Estimates from a network trained on simulations for real and hypothetical materials.

ML-r²SCAN predicts that La5Si3 in P-42m has an orientation-averaged linear expansion coefficient α(300 K) of 10.4 ppm/K.
ML-DD-RSH-CAM with spin-orbit coupling gives Mg3Al8In2Si3P16 in Pmmm a predicted energy gap of 2.16 eV.
an ML model of the study of adsorption in HSE06+D4 (starting from r2SCAN's structures) predicts that an In3Cu2Ba(111) slab in No. 227 has a ΔE_ads of C (HSE06-D4) of 3.56 eV.
ML-PBEsol predicts that an Al7Y12P(001) slab in No. 140 has a vacuum work function of 3.50 eV.
ML-HSE06 gives AlFrH4 in No. 62 an optical permittivity ε_opt of 2.63.
ML-r2SCAN+rVV10 gives amorphous Zr46Hf25Al16Si13 oxynitride with 30% N (remark: a learned potential made the glass) a Young's modulus (Y) of 148 GPa.
ML-r²SCAN predicts that RbAsWO6 in No. 19 has an electronic part of the relative permittivity at the r²SCAN level of 3.45.
ML-r2SCAN+rVV10 predicts that a hexagonal SrIn2P2(10-12)/tetragonal SrWO4(001) junction (remark: this method failed a lab check) has an interfacial work of separation of 0.68 J/m².
ML-r2SCAN+rVV10 with HSE06 band edges gives Pb(001) in contact with Ta3N5(110) a φBn of 0.28 eV.
ML-r2SCAN, quasi-harmonic to first order gives Pr2GeC3N8 in P-1 a r²SCAN orientation-averaged coefficient of linear thermal expansion at 300 K of 8.2 ppm/K.
ML-r2SCAN+rVV10 gives amorphous Ta71Si29 oxide (remark: a learned potential made the glass) a formation energy of -3.00 eV per atom.
ML-r²SCAN predicts that Rh6Ag18Zn5Zr3Mg4 in No. 12 has a formation energy of -0.22 eV per atom.
ML-RPBE predicts that a NiCo3Zn4Mn2Ti2(10-11) slab in No. 166 has an E_ads of CH3 (RPBE) of 0.38 eV.
ML-PBEsol predicts that YZrB4 in Pmmm has a formation energy of -0.82 eV per atom.
ML-r2SCAN+rVV10 predicts that single-layer α-In2Se3 (tetrahedral In down) in contact with Sb(01-12) has an unrelaxed work of separation W_sep of 0.28 J/m².
ML-GW (G₀W₀@r2SCAN) gives TiIn6BaNa8S16 in No. 10 a predicted energy gap of 2.19 eV.
ML-r2SCAN with HSE06 band edges gives an O monovacancy in C8H24N4O20P4 in No. 2 (at the allowed chemical potentials that minimize its formation energy) (remark: further charges may be stable) an energy of defect formation with the Fermi level at the gap centre of 1.39 eV.
ML-HSE06 gives Li incorporated on the Mg sublattice in Mg3O9S2 in No. 11 (remark: further charges may be stable) a transition level ε(0/-1) measured from the VBM of 0.91 eV.
ML-r2SCAN+rVV10 gives Y3S4 in C2/m a formation energy of -2.39 eV per atom.
ML-r²SCAN gives amorphous Si84Ta16 oxynitride with 12% N (remark: a learned potential made the glass) a predicted Eg including tail states of 2.89 eV.
ML-r²SCAN predicts that Lu3Hf on amorphous HfO2 (remark: a learned potential made the glass) has an unrelaxed work of separation of 4.14 J/m².
ML-r²SCAN gives OsO2 deposited on ZnO(0001) an interfacial energy γ of 0.89 J/m².
ML-r²SCAN predicts that Gd3Lu5O12 in P1 has a bulk modulus B of 157 GPa.
ML-r²SCAN gives crystalline HfTiN2/amorphous SiO2 (remark: a learned potential made the glass) an unrelaxed work of separation of 1.22 J/m².
ML-PBEsol gives Zr3Ni3Os2 in P-6m2 a formation energy of -0.37 eV per atom.
ML-r2SCAN+rVV10 with HSE06 band edges gives hexagonal Ta4AlC3(0001) on a rhombohedral Cs2O(0001) substrate (remark: this method failed a lab check) a φBn of 1.73 eV.
ML-r²SCAN predicts that amorphous Cr76Ba16Mg8 oxynitride with 67% N (remark: a learned potential made the glass) has a low-frequency dielectric constant of 17.0.
ML-HSE06 gives Cd2Cl3F in No. 12 a predicted energy gap of 4.70 eV.
ML-r2SCAN+rVV10 gives BaGeOTe in No. 62 an electron effective mass m* of 0.45 m0.
ML-r²SCAN predicts that melt-quenched amorphous Ta0.73Zr0.14Si0.13O1.662N0.469 (remark: a learned potential made the glass) has a low-frequency dielectric constant of 19.5.
ML-DD-r2SCANH with spin-orbit coupling predicts that PtPS in No. 60 has a predicted energy gap of 2.11 eV.
ML-r²SCAN gives Ga2Zr2Ca2S11 in No. 15 a predicted energy gap of 1.71 eV.